Approximate values: calculated results with some random noise added.

Note that the approximate PBE0 E(4+/2+) - E$_{VBM}$ for a pair made of a N-on-O substitution and a Sn-on-Hf substitution in monoclinic HfO$_{2}$ (P2$_{1}$/c, #14) is about 1.77 eV.
For the pairing energy for neutral defects (> 0 is attractive) of a pair made of a F-on-O substitution and a N-on-O substitution in m-O$_{2}$Zr, approximate hybrid DFT (HSE06) yields 4.3 eV.
Using approximate HSE06 with spin–orbit coupling, we find that the conduction band offset E$_{c}$(AlAs$_{0.4375}$Sb$_{0.5625}$) − E$_{c}$(GaAs$_{0.3125}$Sb$_{0.6875}$) for GaAs0.3125Sb0.6875/AlAs0.4375Sb0.5625 on InP(001) is 0.2 eV.
Q: What is the approximate DFT (r2SCAN) solute energy within In$_{0.5}$Al$_{0.5}$As referenced to that within InP for Al- or In-site Zn at the In$_{0.5}$Al$_{0.5}$As-on-InP(001) interface (1.43×10¹⁴ per cm²)? A: about -0.08 eV.
